Output of a DFT surrogate for real and hypothetical materials

At the ML-HSE06 hybrid DFT level, Rb6OCl4 in R-3c shows an estimated band gap of 2.93 eV.
According to ML-r2SCAN meta-GGA, YPt3 on Ga2AsSb(110) has a specific interfacial energy of 0.08 J/m2.
According to ML-r2SCAN meta-GGA, AgMg12La2Ba in Fmm2 has a plasma frequency of 2.65 eV.
According to ML-r²SCAN+U+rVV10, the (11-20) surface of BiTmTe3 in R3m has a surface formation energy of 0.71 J/m2.
At the ML-r2SCAN meta-GGA level, SnSc2O5 in Cmc2_1 shows an ε∞ of 3.81.
At the ML-r²SCAN+rVV10 level, the Rh(111)–Ru-terminated RuSi(111) (caesium chloride structure) interface (remark: this method failed a lab check) shows an ideal work of separation (W_sep) of 4.30 J/m2.
According to ML-r²SCAN with HSE06 band edges, an Ag self-interstitial (Ag(i)) in HfAg2Te3 in C2/m (remark: further charges may be stable) has a (0/+) donor level above the valence band of 0.95 eV.
According to ML-DD-RSH-CAM, C on S's site in P2S7 in P21/c (remark: further charges may be stable) has a (-/0) acceptor level above the valence band of 2.32 eV.
At the ML-HSE06 + spin-orbit coupling level, the GaSb/HgZnTe (Hg content 18.75%) heterojunction, coherently strained to (001)-oriented ZnTe (remark: this method failed a lab check) shows a ΔEc (Hg0.1875Zn0.8125Te relative to GaSb) of 0.26 eV.
According to ML-r2SCAN meta-GGA, Sc2Ge2O7 in C2/m has an εs of 12.0.
At the ML-r2SCAN meta-GGA level, YNp3S4 in Cmmm shows a rigidity modulus of 45.0 GPa.
At the ML-r2SCAN meta-GGA level, SbNdO4 in Cm shows a high-frequency dielectric constant ε∞ (r2SCAN) of 4.05.